Surrogate-model predictions for real and hypothetical materials.

ML-r2SCAN+rVV10 run on PtRhS3 (P42/mnm) finished: interband contribution to ε_2 at 1.5 eV = 13.0
ML-DFT (r2SCAN) run on Mg13Al16VNi8Rh2 (I-42m) finished: interband contribution to ε_2 at 1.5 eV = 30.5
ML-DFT (r2SCAN) run on RhZr5 (#123) finished: interband contribution to ε_2 at 1.5 eV = 28.1
ML-DFT (r2SCAN) run on Ca2ThN2 (R-3m) finished: interband contribution to ε_2 at 1.5 eV = 4.52